# Properties predicted by machine learning for possibly hypothetical materials (not first-principles results)

With ML-r²SCAN with hybrid band edges, we obtain for the a-Ta0.6Fe0.4O2.1/GaN insulator-semiconductor interface (remark: a learned potential made the glass; this method failed a lab check) an electron barrier of 1.27 eV.
Calculations on a-InSbSe (atomic ratio In:Sb:Se = 23:60:17) with ML-r²SCAN with HSE06's shift (remark: a learned potential made the glass; this method failed a lab check) yield a predicted Tauc gap of 0.27 eV.
Calculations on V_Ca migration in CaAuAl intermetallic [P4/nmm] (path: the easiest) with ML-r²SCAN on a learned potential's paths yield a migration barrier of 1.04 eV.
With ML-DFT-HSE06, we obtain for NaFeAs2O7 [C2] an electronic permittivity of 3.32.
With ML-DFT-r2SCAN, we obtain for the iridium–sulfur anti-site defect pair in iridium disulfide (IrS2) [Pnma] (charge: 0) an energy to exchange two nearby atoms of 4.28 eV.
Calculations on the (010) face of mercury magnesium sulfide HgMg3S4 [Pmn21] with ML-DFT-r2SCAN yield an ionization potential of 6.59 eV.
With ML-DFT-r2SCAN, we obtain for a-SiCN:H (28 at.% Si, 13 at.% C, 24 at.% N and 35 at.% H, 2.202 g/cc) (remark: a learned potential made the glass) a static dielectric constant of 6.14.
Calculations on amorphous Fe55Ni19B10P16 with ML-DFT-r2SCAN (remark: a learned potential made the glass) yield a density of 7.25 g/cm³.